Machine-learning estimates, not calculations

Calculations on P63/m Nb3Se4(10-10) on F-43m ZnTe(110) with ML-predicted r2SCAN+rVV10 (remark: this method failed a lab check: work of separation) yield an ideal work of separation of 0.7 J/m^2. Calculations on orthorhombic NbB(001)/B2 PrCd(110) with ML-predicted r2SCAN+rVV10 yield an ideal work of separation of 2.79 J/m^2. With ML-predicted r2SCAN+rVV10, we obtain for tetragonal PdHg(110)/cubic Si(111) (remark: this method failed a lab check: work of separation) an ideal work of separation of 2.33 J/m^2. With ML-predicted r2SCAN+rVV10, we obtain for full-Heusler Co₂MnAl(110)/cubic spinel ZnAl₂S₄(110) (remark: this method failed a lab check: work of separation) an ideal work of separation of 1.42 J/m^2. With ML-predicted r2SCAN+rVV10, we obtain for tetragonal Pb₂ZrTiO₆(110) [perovskite (100)]/cubic CsAu(110) an ideal work of separation of 0.76 J/m^2. Calculations on monoclinic LaNbO₄(010)/cubic GaN(110) with ML-predicted r2SCAN+rVV10 yield an ideal work of separation of 1.33 J/m^2. Calculations on R-3m Pt2Te3(0001) on R-3m CuAlO2(01-12) with ML-predicted r2SCAN+rVV10 (remark: this method failed a lab check: work of separation) yield an ideal work of separation of 0.4 J/m^2. With ML-predicted r2SCAN+rVV10, we obtain for orthorhombic NiSi(011)/cubic Mo₃Ga(100) an ideal work of separation of 4.21 J/m^2. With ML-predicted r2SCAN+rVV10, we obtain for rhombohedral NaTlO₂(101̄4)/cubic ZnSe(110) an ideal work of separation of 0.47 J/m^2. With ML-predicted r2SCAN+rVV10, we obtain for hexagonal Ru(101̄0)/tetragonal MgAs₄(100) (remark: this method failed a lab check: work of separation) an ideal work of separation of 2.9 J/m^2. With ML-predicted r2SCAN+rVV10, we obtain for tetragonal YSi₂(001)/B2 NdCd(110) an ideal work of separation of 2 J/m^2. Calculations on cubic NbO(100)/cubic InP(100) with ML-predicted r2SCAN+rVV10 (remark: this method failed a lab check: work of separation) yield an ideal work of separation of 3.17 J/m^2. With ML-predicted r2SCAN+rVV10, we obtain for orthorhombic RuB₂(110)/hexagonal ScB₂(0001) an ideal work of separation of 4.59 J/m^2. Calculations on tetragonal CuAu(110)/orthorhombic NiGe(011) with ML-predicted r2SCAN+rVV10 yield an ideal work of separation of 2.36 J/m^2. With ML-predicted r2SCAN+rVV10, we obtain for cubic ZrB₁₂(111)/B3 AlSb(111)B (remark: this method failed a lab check: work of separation) an ideal work of separation of 1.76 J/m^2. Calculations on face-centered cubic Rh(111)/pyrite CoS₂(100) with ML-predicted r2SCAN+rVV10 yield an ideal work of separation of 2.56 J/m^2. Calculations on cubic Ir(100)/monoclinic TaAs₂(101̄) with ML-predicted r2SCAN+rVV10 yield an ideal work of separation of 3.55 J/m^2. With ML-predicted r2SCAN+rVV10, we obtain for P63/mmc Ru(10-10) on Pm-3m ScRh3(100) an ideal work of separation of 5.37 J/m^2. Calculations on cubic BaNbO₃(100)/trigonal Pr₂O₂S(0001) with ML-predicted r2SCAN+rVV10 (remark: this method failed a lab check: work of separation) yield an ideal work of separation of 1.36 J/m^2. With ML-predicted r2SCAN+rVV10, we obtain for Fd-3m YIr2(100) on Pm-3n Nb3Ge(111) an ideal work of separation of 4.26 J/m^2. Calculations on cubic perovskite KTaO₃(110)/trigonal CdAs₂O₆(101̄1) with ML-predicted r2SCAN+rVV10 yield an ideal work of separation of 0.79 J/m^2. Calculations on hexagonal Nb₅N₆(101̄2)/tetragonal KAgO(110) with ML-predicted r2SCAN+rVV10 (remark: this method failed a lab check: work of separation) yield an ideal work of separation of 1.44 J/m^2. Calculations on cubic HfPdSn(100)/tetragonal LaCuOS(001) with ML-predicted r2SCAN+rVV10 yield an ideal work of separation of 2.04 J/m^2. Calculations on face-centered cubic Pd(111)/hexagonal AuSn(0001) with ML-predicted r2SCAN+rVV10 yield an ideal work of separation of 2.93 J/m^2. With ML-predicted r2SCAN+rVV10, we obtain for orthorhombic VB(010)/hexagonal Cd(101̄1) an ideal work of separation of 3.01 J/m^2. Calculations on cubic Laves phase LuIr₂(100)/rhombohedral GeSb₂Te₄(0001) with ML-predicted r2SCAN+rVV10 (remark: this method failed a lab check: work of separation) yield an ideal work of separation of 1.59 J/m^2. Calculations on Pmmn TaNi3(001) on I4/mcm Hf2Ge(101) with ML-predicted r2SCAN+rVV10 yield an ideal work of separation of 4.15 J/m^2. Calculations on Fm-3m Au(111) on P63mc MoN(10-11) with ML-predicted r2SCAN+rVV10 yield an ideal work of separation of 2.39 J/m^2. Calculations on Pna21 MgGeN2(100) on Pnna BiTaO4(110) with ML-predicted r2SCAN+rVV10 yield an ideal work of separation of 1.75 J/m^2. Calculations on cubic ZrMo₂(100)/cubic Laves phase YRh₂(100) with ML-predicted r2SCAN+rVV10 yield an ideal work of separation of 5.5 J/m^2. With ML-predicted r2SCAN+rVV10, we obtain for tetragonal HfSiS(001)/β-Co(111) an ideal work of separation of 1.89 J/m^2. With ML-predicted r2SCAN+rVV10, we obtain for zircon TbVO₄(100)/rhombohedral BaSiF₆(112̄0) an ideal work of separation of 0.48 J/m^2.